Estimated by a model fitted to DFT

crystal & space group & system & method & remark & result \\
\hline
wurtzite AlN & - & complex of substitutional Te on the N sublattice and interstitial H & ML-HSE06 & - & charge-conserving binding energy for Te_N(+1) + H_i(+1) → Te_N–H_i(+2) -0.05 eV \\
diamond & - & extra K atom between lattice sites paired with C at an interstitial site at nearest-neighbour distance & ML-HSE06 & - & binding energy of the -1 complex 4.84 eV \\
4H-SiC & - & one Be atom in an interstitial position next to K on the C sublattice & ML-predicted HSE06 & - & fixed-charge binding energy (q = +2) 1.85 eV \\
monoclinic HfO2 & - & Zr substituting for Hf paired with an extra, interstitial Ni atom & ML-HSE06 & - & binding energy (positive if they attract) (Fermi level at the host's own trapped hole's level) 0 eV \\
monoclinic ZrO2 & - & Ba on Zr's site next to Mg on Zr's site & ML-HSE06 & - & binding energy, neutral complex from neutral partners 1.62 eV \\
θ-Al2O3 & - & first-neighbour pair formed by a single C atom replacing O and the Cl_i defect & surrogate HSE06 & shallow levels aren't counted & ε(-2/-3) above the valence band maximum 5.51 eV \\
α-quartz SiO2 & - & P on O's site next to P on Si's site & estimated HSE06 & - & complex binding energy with E_F at the valence band's top -0.89 eV \\
InGaAs2 & P-4m2 & Si on the As site paired with a As vacancy carrying total charge 0, ordered zinc-blende & estimated r2SCAN & - & diffusion barrier 2.33 eV \\
diamond cubic elemental silicon & Fd$\bar{3}$m & interstitial vanadium atom paired with an O substitutional & ML-predicted HSE06 & shallow levels aren't counted & transition level above valence band (+1/0) 0.81 eV \\
rutile GeO2 & - & molybdenum at a germanium site paired with a Co_i interstitial & ML-HSE06 & shallow levels aren't counted & thermodynamic charge transition level (+1/0) from the valence band 3.61 eV \\
GaAs & F-43m & +2 state of O on As moving with a neighbouring V_As, zinc-blende & ML-predicted r2SCAN & - & rate-limiting migration barrier 2.43 eV \\
diamond-cubic Ge & Fd-3m & Sb occupying one Ge site in the first coordination shell of Ag on the Ge sublattice & ML-HSE06 & - & binding energy of the pair in charge state 0 0.59 eV \\
beta-Ga2O3 & C2/m & C in place of one O atom paired with Ge in place of one Ga atom & surrogate HSE06 & - & energy released by the reaction C_O(0) + Ge_Ga(+1) → C_O–Ge_Ga(+1) 0.35 eV \\
zinc-blende InP & - & first-neighbour pair formed by P substituting for In and interstitial F & ML-predicted HSE06 & shallow levels aren't counted & ε(+1/-1) measured down from the conduction band edge 0.11 eV \\
bulk hexagonal BN & - & Ga on B's site next to N on B's site & estimated HSE06 & - & energy lowering upon pairing, Ga_B(-1) + N_B(0) → Ga_B–N_B(-1) 1.16 eV \\
hexagonal GaN & - & substitutional Ca on the Ga site as a nearest neighbour of substitutional Mo on the Ga site & ML-predicted HSE06 & - & fixed-charge binding energy for Ca_Ga(-1) + Mo_Ga(+3) → Ca_Ga–Mo_Ga(+2) 1.53 eV \\
rutile SnO2 & - & complex of a Mo_Sn substitution and a carbon interstitial & ML-HSE06 & - & binding energy (attraction positive) for Mo_Sn(+1) + C_i(+4) → Mo_Sn–C_i(+5) -1.37 eV \\
zinc-blende ZnS & - & K on Zn's site next to a vacancy of Zn & ML-predicted HSE06 & - & binding energy with pair and constituents neutral 1.67 eV \\
zinc-blende SiGe & - & Sb in place of one Si atom paired with a H interstitial, an ordered alloy & ML-estimated HSE06 & shallow levels aren't counted & transition level above valence band (+2/0) 0.06 eV \\
wurtzite ZnO & - & Sb_Zn-Sc_Zn pair & surrogate HSE06 & - & binding energy with the Fermi level at mid-gap -1.03 eV \\
zinc-blende BAs & - & Cl_As-Se_As complex & estimated HSE06 & shallow levels aren't counted & +1/-1 charge-state transition energy above the VBM 1.72 eV \\
CdTe & - & Sn_int in charge state 0, zinc-blende & ML-HSE06 & - & diffusion barrier 0.64 eV \\
AlAs & - & Sb interstitial, q = +1, zinc-blende & surrogate HSE06 & - & migration energy 1.08 eV \\
zinc-blende ZnSe & - & extra Na atom between lattice sites adjacent to As occupying one Zn site & ML-HSE06 & shallow levels aren't counted & ε(+1/0) − E_V 1.22 eV \\